Machine-learning estimates, not calculations

* hexagonal Ta3AlC2 (0001)/cubic LaMg2 (111): ML-r2SCAN+rVV10 work of separation (WoS) 3.26 J/m²
* cubic LaTe (100)/trigonal Co2AlSi2 (11-20): ML-r2SCAN+rVV10 work of separation (WoS) 1.68 J/m²